ML-DFT (r2SCAN) gives Mg2BiPt (space group Fm-3m) a colour CIELAB (L*) of 84.3.
ML-DFT (r2SCAN) gives Gd6Co2Al (space group Immm) a colour CIELAB (L*) of 78.1.
ML-DFT (r2SCAN) gives HfNbZnIn (space group Pmmm) a colour CIELAB (L*) of 74.2.
ML-DFT (r2SCAN) gives WMgSi (space group Imma) a colour CIELAB (L*) of 75.2.
ML-DFT (r2SCAN) gives Ti3AlZnRh5 (space group P4/mmm) a colour CIELAB (L*) of 74.0.
ML-DFT (r2SCAN) gives MgPt5Cu6 (space group Immm) a colour CIELAB (L*) of 81.9.
ML-DFT (r2SCAN) gives Rb2Na(CO3)2 (space group R-3m) a colour CIELAB (L*) of 31.4.
ML-DFT (r2SCAN) gives Mn2Co2NiIrSb2 (space group P-4m2) a colour CIELAB (L*) of 73.4.
ML-DFT (r2SCAN) gives WPt9Zn2 (space group P4/mmm) a colour CIELAB (L*) of 84.9.
ML-r2SCAN+U predicts that Cr2V6O13 (space group C2/m) has a colour CIELAB (L*) of 46.7.
ML-DFT (r2SCAN) gives Sc6Cu16Si7 (space group Fm-3m) a colour CIELAB (L*) of 77.1.
ML-DFT (r2SCAN) gives Y5Co4Ge8IrAu (space group R-3m) a colour CIELAB (L*) of 73.0.
ML-DFT (r2SCAN) gives ordered Ca0.5Ba0.5Pd2 (space group F-43m) a colour CIELAB (L*) of 78.2.
ML-DFT (r2SCAN) predicts that AsMg2NbC4 (space group P2/m) has a colour CIELAB (L*) of 68.6.
ML-DFT (r2SCAN) predicts that Sc8Ga2Si (space group C2/m) has a colour CIELAB (L*) of 76.5.
ML-DFT (r2SCAN) gives GaCu2Al2 (space group I4/mmm) a colour CIELAB (L*) of 84.6.
ML-DFT (r2SCAN) gives Sr2Cu2Zn15 (space group R-3m) a colour CIELAB (L*) of 86.6.
ML-DFT (r2SCAN) gives ScPaGe (space group I4/mmm) a colour CIELAB (L*) of 76.4.
ML-DFT (r2SCAN) gives Sc3Ag12Sb (space group P4/mmm) a colour CIELAB (L*) of 79.9.
ML-r2SCAN+rVV10 predicts that AuPtTe4 (space group P2/m) has a colour CIELAB (L*) of 84.1.
ML-DFT (r2SCAN) predicts that LaScRu4As4 (space group P4/mmm) has a colour CIELAB (L*) of 74.0.
ML-DFT (r2SCAN) predicts that Sr3Rh7Ga2 (space group R-3m) has a colour CIELAB (L*) of 83.8.
ML-DFT (r2SCAN) gives LaCo5P2 (space group Immm) a colour CIELAB (L*) of 78.6.
ML-DFT (r2SCAN) gives HfNb11Ni4Au2 (space group P42/mmc) a colour CIELAB (L*) of 83.5.